Estimated by a model fitted to DFT

monoclinic HfO2, nearest-neighbour pair of the Ti_Hf substitutional defect and a single Cd atom replacing Hf by estimated HSE06 -> binding energy associated with Cd_Hf(-2) + Ti_Hf(0) → Cd_Hf–Ti_Hf(-2) 0.29 eV
SiC (F-43m), interstitial Fe atoms [+1], 3C by estimated HSE06 -> migration barrier 2.18 eV